ML estimates for known or invented materials (not first-principles results):

Q: What does ML-r²SCAN+rVV10 give for tetragonal CdZnTe₂ (001) [zincblende (100)] covered by orthorhombic strontium pyroniobate (010)?
A: The interfacial dipole shift is -0.86 eV.

Q: What does ML-r²SCAN+rVV10 give for tetragonal barium tungstate (112) covered by tetragonal magnesium fluoride (110)?
A: The interfacial dipole shift is 1.12 eV.